Read every value below as a machine-learned estimate of what the stated method would give, not as a calculation or measurement. Some random noise has been added.

Next is a complex of an extra Zn atom between lattice sites and Hf occupying one Ge site at nearest-neighbour separation in germanium, where ML-HSE06 puts the neutral complex binding energy at 1.0 eV.
The ML-HSE06 functional places the pair binding energy for the nearest-neighbour configuration of the O-on-N substitution and the Ba-on-B substitution in cubic BN (remark: all defects neutral) at 5.3 eV.
ML-r2SCAN predicts the interface segregation energy (referenced to the dopant inside the semiconductor, negative if the best interface site attracts it) for N at an interstitial site where CaGe2 meets Si(111) (remark: an idealized interface) to be about -2.50 eV.
Next is a pair of adjacent defects in germanium comprising a single Ta interstitial and one Mo atom in an interstitial position, where ML-HSE06 puts the binding energy (separated minus paired, all defects neutral) at about 1.3 eV.
ML-r2SCAN | the Sb(0001)/B-ended ZrB2(0001) (aluminium diboride structure) stack with 3.8e14 N atoms per square centimetre between the layers (remark: not checked against measurements) | relaxed separation energy per unit area | about 0.29 J/m2
For the separation energy per unit area (after relaxation, impurity kept on the side that minimizes the energy) of the Ni(111)/Bi2O3(-101) (bismite structure) stack with 9.9e14 atoms/cm² of Al between the layers (remark: not checked against measurements), ML-r2SCAN yields 1.73 J/m².
